1. interface of Zn0.1875Cd0.8125Se with InP grown on InP(001): ML-HSE06 + SOC (remark: this method failed a lab check) ΔEc (InP relative to Zn0.1875Cd0.8125Se) 0.23 eV
2. interface of In0.875Ga0.125As with Al0.3125Ga0.6875As grown on GaAs(110): ML-HSE06 + SOC (remark: this method failed a lab check) ΔEc (Al0.3125Ga0.6875As relative to In0.875Ga0.125As) 0.76 eV
3. Al0.8125Ga0.1875As0.5625P0.4375/Al0.375Ga0.625As0.6875Sb0.3125 on AlP(001): ML-HSE06 + SOC (remark: this method failed a lab check) ΔEc (Al0.375Ga0.625As0.6875Sb0.3125 relative to Al0.8125Ga0.1875As0.5625P0.4375) 0.18 eV
4. interface of Al0.625Ga0.375As with Al0.8125Ga0.1875As0.8125P0.1875 grown on GaP(001): ML-HSE06 + SOC (remark: this method failed a lab check) ΔEc (Al0.8125Ga0.1875As0.8125P0.1875 relative to Al0.625Ga0.375As) -0.14 eV
5. interface of In0.75Ga0.25As with In0.6875Al0.25Ga0.0625As0.4375P0.5625 grown on GaAs(001): ML-HSE06 + SOC (remark: this method failed a lab check) ΔEc (In0.6875Al0.25Ga0.0625As0.4375P0.5625 relative to In0.75Ga0.25As) 0.56 eV
6. interface of GaAs with Al0.5625Ga0.4375As0.6875Sb0.3125 grown on AlAs(001): ML-HSE06 + SOC (remark: this method failed a lab check) ΔEc (Al0.5625Ga0.4375As0.6875Sb0.3125 relative to GaAs) 0.29 eV
7. Si0.53125Ge0.46875/Ge on GaAs(110): ML-HSE06 + SOC (remark: this method failed a lab check) ΔEc (Ge relative to Si0.53125Ge0.46875) 0.16 eV
8. interface of In0.625Al0.375P with Ge0.9375Sn0.0625 grown on Ge(001): ML-HSE06 + SOC (remark: this method failed a lab check) ΔEc (Ge0.9375Sn0.0625 relative to In0.625Al0.375P) -0.34 eV
9. interface of Cd0.1875Mg0.8125S0.6875Se0.3125 with GaP0.3125Sb0.6875 grown on In0.125Ga0.875As(001): ML-HSE06 + SOC (remark: this method failed a lab check) ΔEc (GaP0.3125Sb0.6875 relative to Cd0.1875Mg0.8125S0.6875Se0.3125) 0.01 eV
10. interface of GaAs0.875Sb0.125 with Zn0.0625Mg0.9375S grown on In0.5625Al0.4375P(001): ML-HSE06 + SOC (remark: this method failed a lab check) ΔEc (Zn0.0625Mg0.9375S relative to GaAs0.875Sb0.125) 0.62 eV
11. interface of Si0.59375Ge0.40625 with Si0.125Ge0.875 grown on InP(001): ML-HSE06 + SOC (remark: this method failed a lab check) ΔEc (Si0.125Ge0.875 relative to Si0.59375Ge0.40625) 0.26 eV
12. interface of In0.1875Al0.8125As0.625P0.375 with Cd0.3125Mg0.6875S grown on Zn0.875Cd0.125Se(001): ML-HSE06 + SOC (remark: this method failed a lab check) ΔEc (Cd0.3125Mg0.6875S relative to In0.1875Al0.8125As0.625P0.375) -0.15 eV
13. interface of Zn0.1875Cd0.8125Se with Cd0.5625Mg0.4375S0.9375Te0.0625 grown on InP(001): ML-HSE06 + SOC (remark: this method failed a lab check) ΔEc (Cd0.5625Mg0.4375S0.9375Te0.0625 relative to Zn0.1875Cd0.8125Se) 0.51 eV
14. interface of Ge with AlAs0.9375P0.0625 grown on AlAs(001): ML-HSE06 + SOC (remark: this method failed a lab check) ΔEc (AlAs0.9375P0.0625 relative to Ge) -0.01 eV
15. interface of Al0.3125Ga0.6875As with Al0.125Ga0.875As grown on Ge0.875Sn0.125(001): ML-HSE06 + SOC (remark: this method failed a lab check) ΔEc (Al0.125Ga0.875As relative to Al0.3125Ga0.6875As) -0.17 eV
16. AlAs0.8125Sb0.1875/Ge on GaAs(001): ML-HSE06 + SOC (remark: this method failed a lab check) ΔEc (Ge relative to AlAs0.8125Sb0.1875) 0.08 eV